Surrogate-model predictions

amorphous Y34Sr33Ga33 oxide by ML-r²SCAN (remark: a learned potential made the glass) → estimated band gap E_g including band-tail states 3.60 eV
a-Si₀.₅₆La₀.₄₄O₁.₅₅N₀.₁₅ by ML-r²SCAN (remark: a learned potential made the glass) → estimated band gap E_g including band-tail states 3.89 eV
amorphous Y45Mg28Si27 oxide by ML-HSE06 (remark: a learned potential made the glass) → estimated band gap E_g including band-tail states 5.30 eV
amorphous Si35Mg32Y21Sc12 oxide by ML-r²SCAN (remark: a learned potential made the glass) → estimated band gap E_g including band-tail states 4.40 eV
amorphous Ge26Ga11S63 by ML-r2SCAN+D3 (remark: a learned potential made the glass) → estimated bandgap energy with band tails omitted 2.19 eV
amorphous Se78Sc22 oxynitride with 16% N by ML-r²SCAN (remark: a learned potential made the glass) → estimated band gap E_g including band-tail states 2.68 eV
a-SiO₂–Al₂O₃–Y₂O₃ (68.4 mol% SiO₂, 27 mol% Al₂O₃, 4.6 mol% Y₂O₃) by ML-r²SCAN (remark: a learned potential made the glass) → estimated band gap E_g including band-tail states 4.59 eV
a-Si₀.₅₉Sc₀.₃₄Al₀.₀₇O₁.₄N₀.₂₇ by ML-HSE06 (remark: a learned potential made the glass) → estimated band gap E_g including band-tail states 4.58 eV